In place of calculations or measurements, all entries below give a machine-learned model's estimate of what the named method would yield. Some random noise has been added.

Estimated r2SCAN predicts the bulk-to-interface transfer energy (dopant energy at the best interface site minus that in the semiconductor) for Al at a site normally held by Si at the Si(110) face beneath a layer of Cr3Ga (remark: an idealized interface) to be about -1.6 eV.
We consider a single Te atom replacing Si in the interfacial region of EuSi2/Si(110) (remark: an idealized interface), for which the estimated r2SCAN interface segregation energy (referenced to the dopant inside the semiconductor, negative if the best interface site attracts it) is -3.23 eV.
The estimated r2SCAN result for the best-site segregation energy of an interstitial C atom at the Ge(001) face beneath a layer of Sc5Si3 (Mn5Si3 type) (remark: an idealized interface) is -3.81 eV.
Going by estimated r2SCAN, the segregation energy (final minus initial energy as the dopant leaves the semiconductor interior for the best interface site) for the RhGa (relaxed from COD 1540930)/Si(111) heterointerface hosting interstitial Pt (remark: an idealized interface) should be -2.3 eV.
Note that the estimated r2SCAN best-site segregation energy for an interstitial Nb atom at an interface site in the Lu3Si5 (AlB2 type with ordered vacancies)/Si(111) stack (remark: an idealized interface) is -0.1 eV.
